Values estimated by a neural network for materials that may not exist:

* MgZr2Ta (space group Cmmm), (010) surface: an ML model of the study of adsorption in HSE06 (starting from r2SCAN's structures) HSE06 adsorption energy of H<sub>2</sub>O -0.71 eV
* CaSr<sub>3</sub>Na<sub>2</sub>Sb<sub>2</sub>S<sub>4</sub> (1 3 2) surface (space group Immm): ML-RPBE energy of adsorption of OH (GGA-RPBE) -0.46 eV
* Sn<sub>4</sub>Ni<sub>20</sub>In<sub>10</sub>Mg<sub>3</sub>Y<sub>2</sub> (1 1 1) surface (space group Fm-3m): ML-RPBE ΔE_H (RPBE) -0.50 eV
* Yb<sub>4</sub>SeO<sub>2</sub> (0001) surface (space group R-3m): an ML model of the study of adsorption in HSE06 (starting from r2SCAN's structures) hydrogen adsorption energy calculated with the HSE06 hybrid functional -1.05 eV
* Ti3In4Cu3Se8 (space group R-3m), (100) surface: ML-RPBE ΔE_H (RPBE) 0.38 eV
* TiGeSe4 (space group Cmc21), (010) surface: ML-BEEF-vdW, on RPBE's structures H adsorption energy (BEEF-vdW) 0.86 eV
* Pd<sub>2</sub>Ir (2 2 -1) surface (space group C2/m): ML-BEEF-vdW, on RPBE's structures BEEF-vdW adsorption energy of CO -1.94 eV
* lanthanum cobaltite (LaCoO<sub>3</sub>) (space group Cmcm), (1 3 0) slab: an ML model of the study of adsorption in HSE06+D4 (starting from r2SCAN's structures) E<sub>ads</sub>(H) from HSE06+D4 -1.36 eV
* AuKSc<sub>2</sub> (10-10) surface (space group P6<sub>3</sub>/mmc): ML-DFT-r2SCAN E<sub>ad</sub> of O using r²SCAN -3.34 eV
* Mo3MgB3 (space group Cmcm), (111) surface: ML-BEEF-vdW, on RPBE's structures BEEF-vdW adsorption energy of CO -1.81 eV
* Cr<sub>2</sub>NaO<sub>4</sub> (1 0 0) surface (space group Fd-3m): ML-RPBE energy of adsorption of OH (GGA-RPBE) 0.15 eV
* Ti<sub>8</sub>Cu<sub>3</sub>Sb<sub>9</sub>Pt<sub>4</sub> (1 1 1) surface (space group P4/mmm): an ML model of the study of adsorption in HSE06 (starting from r2SCAN+rVV10's structures) sulfur adsorption energy calculated with the HSE06 hybrid functional -2.01 eV